{"formula": "Ca(001) on a CuAl2-type Ta2Si(112) substrate", "xc": "ML-r2SCAN+rVV10", "interfacial distance [Å]": 2.15}
{"formula": "Ni(001) on a TiSi2(001) (C54 type) substrate", "xc": "ML-r2SCAN+rVV10", "interfacial distance [Å]": 1.79}
{"formula": "Rh(111) on a M′-fergusonite-type YTaO4(−111) substrate", "xc": "ML-r2SCAN+rVV10", "interfacial distance [Å]": 1.90}
{"formula": "Au(111) on a rock salt-type TiC(110) substrate", "xc": "ML-r2SCAN+rVV10", "interfacial distance [Å]": 2.05}
{"formula": "Cd(0001) on a sinoite-type Si2N2O(110) substrate", "xc": "ML-r2SCAN+rVV10", "interfacial distance [Å]": 2.25}
{"formula": "Mo(110) on a zircon-type YPO4(100) substrate", "xc": "ML-r2SCAN+rVV10", "interfacial distance [Å]": 2.06}
{"formula": "Na(110) on a rhombohedral MoB2-type MoB2(10−14) substrate", "xc": "ML-r2SCAN+rVV10", "interfacial distance [Å]": 2.11}
{"formula": "TiN(001) on B2O3(01−11) (trigonal boria structure)", "xc": "ML-r2SCAN+rVV10", "interfacial distance [Å]": 2.42}
{"formula": "TiAl(101) on Ga2O3(0001) (corundum structure)", "xc": "ML-r2SCAN+rVV10", "interfacial distance [Å]": 1.68}
{"formula": "Rh(111) on a monoclinic tungsten trioxide-type WO3(001) substrate", "xc": "ML-r2SCAN+rVV10", "interfacial distance [Å]": 1.83}
{"formula": "Pb(111) on a bismite-type Bi2O3(010) substrate", "xc": "ML-r2SCAN+rVV10", "interfacial distance [Å]": 2.79}
{"formula": "Pb(001) on a rock salt-type HfN(110) substrate", "xc": "ML-r2SCAN+rVV10", "interfacial distance [Å]": 2.49}